These calculated values have been blurred a little, so none is exact

approximate HSE06 gives Al on Si's site next to a vacancy of O in hafnon, HfSiO4 a transition level above valence band (+1/0) of 3.8 eV. approximate HSE06 gives substitutional P on the C site as a nearest neighbour of substitutional As on the C site in C in Fd-3m (remark: As_C–P_C(0) has rearranged away from the named sites; the host may rearrange around As_C–P_C(0)) a ε(+2/0) referenced to the valence band edge of 2.67 eV. approximate HSE06 gives one Sn atom in place of a host Zn atom directly beside the Sn_Zn substitutional defect in wurtzite ZnO (remark: at or just beyond a band edge in HSE06) a (+2/0) level measured from the valence band maximum of 1.84 eV. approximate HSE06 gives B on the Si sublattice immediately neighbouring a single In atom replacing Si in diamond cubic Si a transition level above valence band (0/-1) of 0.72 eV. approximate HSE06 gives substitutional Si on the C site directly beside substitutional B on the C site in 4H-SiC a transition level above valence band (0/-1) of 1.45 eV. approximate HSE06 gives As substituting for In in zinc-blende InP a position of the +1/0 level above the VBM of 1.06 eV. approximate HSE06 predicts that a single O vacancy in the first coordination shell of Cl on the O sublattice in monoclinic ZrO2 has a 0/-1 charge-state transition energy above the VBM of 5.45 eV. approximate HSE06 gives S on the O sublattice immediately neighbouring a vacancy left by a missing O atom in beta-Ga2O3 in C2/m a +2/0 level, VBM-referenced of 2.91 eV. approximate HSE06 gives scandium on the hafnium site paired with a tantalum atom occupying a hafnium site in ferroelectric orthorhombic HfO2 a position of the 0/-1 level above the VBM of 4.87 eV. approximate HSE06 predicts that Ga on the In sublattice and Ti occupying one In site side by side in bixbyite In2O3 has an energy of the +2/+1 transition above the valence band top of 0.1 eV. approximate HSE06 gives the first-neighbour pair formed by the Ti_Hf substitutional defect and the Y-on-Zr substitution in HfZrO4 in Pc (an ordered alloy) a location of ε(0/-1) above the valence band edge of 0.74 eV. approximate HSE06 gives N on O's site next to interstitial H in low quartz (SiO2) (remark: N_O–H_i(-2) is lower with its parts further apart) a 0/-2 ionization level above the VBM of 7.3 eV. approximate HSE06 predicts that a nearest-neighbor pair of nitrogen in place of one oxygen atom and a gallium atom occupying a zinc site in InGaZnO4 in P2/m (an ordered alloy) has a +1/0 level, VBM-referenced of 0.77 eV. approximate HSE06 predicts that a nearest-neighbor pair of interstitial hydrogen and chlorine on the oxygen site in Cu2O in Pn-3m has a E(0/-1) − E_VBM of 1.72 eV.